{"compound": "Ga(010) on VB(101) (CrB structure)", "method": "ML-r2SCAN+rVV10", "remark": "this method failed a lab check", "equilibrium contact angle [deg]": 1}
{"compound": "Co(0001) on 4H-type SiC(11−20)", "method": "ML-r2SCAN+rVV10", "remark": "this method failed a lab check", "equilibrium contact angle [deg]": 72}
{"compound": "La(001) on BeAl2O4(100)", "method": "ML-r2SCAN+rVV10", "remark": "this method failed a lab check", "equilibrium contact angle [deg]": 19}
{"compound": "Rh(001) on Ti-ended Ti2GaC(0001) (211 MAX structure)", "method": "ML-r2SCAN+rVV10", "remark": "this method failed a lab check", "equilibrium contact angle [deg]": 5}
{"compound": "Fe(110) on Ti-terminated TiB2(0001)", "method": "ML-r2SCAN+rVV10", "remark": "this method failed a lab check", "equilibrium contact angle [deg]": 38}
{"compound": "Ni(111) on HfN(110)", "method": "ML-r2SCAN+rVV10", "remark": "this method failed a lab check", "equilibrium contact angle [deg]": 57}
{"compound": "V(110) on WB(110)", "method": "ML-r2SCAN+rVV10", "remark": "this method failed a lab check", "equilibrium contact angle [deg]": 39}
{"compound": "Pt3Sn(111) on Nb-terminated NbB2(0001)", "method": "ML-r2SCAN+rVV10", "remark": "this method failed a lab check", "equilibrium contact angle [deg]": 1}